# Machine-learning estimates for materials that may not exist (not calculations)

Q: What does ML-r2SCAN meta-GGA give for the (001) CoPd4Pt5 surface (No. 123)?
A: The surface energy per unit area is 1.8 J m⁻².

Task: estimate the ML-r²SCAN with HSE06's shift result for a-W17.1Zr15.2O40N27.8 (remark: a learned potential made the glass; this method failed a lab check).
Answer: estimated Tauc gap energy ET 3.0 eV

Q: What does ML-GGA-PBEsol give for the (001) surface of Ag5InSn (P4/mmm)?
A: The surface energy per unit area is 0.8 J m⁻².

Task: estimate the ML-HSE06 hybrid DFT result for a-Si20.5Y17Ta1.2O44.7N16.5 (remark: a learned potential made the glass).
Answer: estimated electronic gap counting tail states 4.4 eV

Task: estimate the ML-r2SCAN meta-GGA result for Pd2Au7 (No. 166).
Answer: bulk elastic modulus 160 GPa

Task: estimate the ML-HSE06 hybrid DFT result for Tl2TiOS2 (P21/c).
Answer: estimated bandgap 2.4 eV

Q: What does ML-r²SCAN+rVV10 give for gallium-tin-antimony amorphous alloy (53 at.% Ga, 22 at.% Sn and 25 at.% Sb) (remark: a learned potential made the glass)?
A: The tensile modulus is 53 GPa.

Task: estimate the ML-r2SCAN meta-GGA result for the (100) CuBa2GaS4 surface (No. 36).
Answer: surface energy per unit area 0.6 J m⁻²

Q: What does ML-r2SCAN meta-GGA give for Tl2Bi2O(PO4)2 (No. 2)?
A: The effective mass of holes is 3 mₑ.

Task: estimate the ML model of an optimally tuned hybrid with spin-orbit coupling result for Sr4Li2SiTeSe3 (I212121).
Answer: estimated bandgap 2.0 eV

Task: estimate the ML-r²SCAN with HSE06 band edges result for Al vacancy in SrAlSiO4F (C2/c) (remark: further charges may be stable).
Answer: ε(0/+1) − Ev 0.9 eV

Task: estimate the ML-GGA-PBEsol result for the (221) surface of ZrPt (Pm-3m).
Answer: work function 3.7 eV

Task: estimate the ML-r²SCAN+rVV10 result for La6As3P2Se (No. 12).
Answer: enthalpy of formation -1.9 eV per atom

Q: What does ML-HSE06 hybrid DFT give for Y2Ge2O7 (yttrium digermanate) (No. 11)?
A: The high-frequency dielectric constant is 3.2.

Task: estimate the ML-r²SCAN+rVV10 with HSE06 band edges result for P4/ncc Sr3SiO5(101) on Cmc21 BaMgF4(010).
Answer: valence band discontinuity ΔEv (positive if higher in the film) 4.1 eV

Task: estimate the ML-r²SCAN+rVV10 result for ScOCl (Cmc21).
Answer: estimated bandgap 4.6 eV

Task: estimate the ML-r2SCAN meta-GGA result for a-Si27.7Al9.4Y1.9O38.4N22.6 (remark: a learned potential made the glass).
Answer: ΔE_form -2.2 eV per atom

Q: What does ML-r2SCAN meta-GGA give for Sr2CoIrSi2 (No. 115)?
A: The αV/3 at 300 K is 12 ppm/°C.

Task: estimate the ML-r²SCAN with HSE06 band edges result for V(Au) in Sr4AgAuO6 (No. 63) (remark: further charges may be stable).
Answer: ε(0/+1) − Ev 0.6 eV

Task: estimate the ML-r²SCAN+rVV10 with HSE06 band edges result for H(i) in Y2MgSe4 (No. 227) (in the growth that favours it most) (remark: further charges may be stable).
Answer: defect formation energy E^f for a mid-gap Fermi level 1.5 eV

Q: What does ML-HSE06 hybrid DFT give for a (31-1)-oriented surface of SrC2 (strontium acetylide) (No. 15) (from the bulk band edges)?
A: The valence band maximum below the vacuum level is 5.8 eV.

Task: estimate the ML-r²SCAN+rVV10 with HSE06 band edges result for a rhombohedral Sb (01-15)/tetragonal CuGaS2 (110) Schottky contact (remark: this method failed a lab check).
Answer: electron injection barrier 1.2 eV

Q: What does ML-r²SCAN+rVV10 give for BaPtBiAs (No. 63)?
A: The enthalpy of formation is -0.9 eV per atom.

Q: What does ML-r²SCAN+rVV10 give for amorphous antimony-tellurium-selenium (36 at.% Sb, 29 at.% Te and 35 at.% Se) (remark: a learned potential made the glass)?
A: The per-atom formation energy is -0.1 eV per atom.

Task: estimate the ML-HSE06 hybrid DFT result for Ca2As2O7 (dicalcium diarsenate) (No. 12).
Answer: total (electronic + ionic) dielectric constant 8

Q: What does ML-r²SCAN+rVV10 give for ZnHfP2 (No. 33)?
A: The bulk elastic modulus is 86 GPa.

Q: What does ML-r²SCAN+rVV10 give for the hexagonal Cr2AlC (0001)/ZnPt (110) [P4/mmm] interface (remark: this method failed a lab check)?
A: The work per unit area to separate the interface into two free surfaces is 4.4 J m⁻².

Task: estimate the ML-r2SCAN meta-GGA result for Ca2YAgTe4 (P2/m).
Answer: high-frequency dielectric constant 7.8

Q: What does ML-r2SCAN meta-GGA give for Cs5Ge3 (No. 38)?
A: The αV/3 at 300 K is 29 ppm/°C.

Q: What does ML-r2SCAN meta-GGA give for amorphous In77Ge16N7 oxide (remark: a learned potential made the glass)?
A: The static k value is 15.

Q: What does ML-HSE06 hybrid DFT give for Cs2Li3GaS4 (Ibam)?
A: The high-frequency dielectric constant is 3.7.

Q: What does ML-HSE06 + spin-orbit coupling give for AlP/Al0.5Ga0.5As0.125P0.875 on Al0.125Ga0.875P(001) (remark: this method failed a lab check)?
A: The conduction band discontinuity ΔEc (positive if higher in the second layer) is 0.3 eV.